Surrogate-model predictions for real and hypothetical materials (not first-principles results).

Within ML-DFT (r2SCAN), CsSb8Te7F13 (space group P6_3mc, hexagonal) is found to have an electron effective mass of 0.66 m0. Within ML-r2SCAN+rVV10, BiCu2AlS4 (space group Ima2) is found to have an electron effective mass of 0.61 m0. Within ML-r2SCAN+U, LiPb2Co2F11 (space group Imm2) is found to have an electron effective mass of 33 m0. Within ML-r2SCAN+rVV10, YAgCs2I6 (space group Fm-3m, cubic) is found to have an electron effective mass of 0.94 m0. MgK6H8 (space group Fm-3m, cubic) was studied in ML-DFT (r2SCAN), where its electron effective mass equals 0.60 m0. Within ML-r2SCAN+rVV10, PH4AgMoS4 (space group I-4, tetragonal) is found to have an electron effective mass of 1.87 m0. Within ML-r2SCAN+rVV10, C2H6SeSCl2 (space group P-1, triclinic) is found to have an electron effective mass of 1.64 m0. Within ML-r2SCAN+U, MnGeSbO6 (space group P-1) is found to have an electron effective mass of 2.36 m0.